Surrogate-model predictions for known or invented materials

Calculations on monoclinic La₄Si₆Ag₆Pt₇Au₃ (P2/m) with ML-r2SCAN meta-GGA yield a bulk modulus of 127 GPa.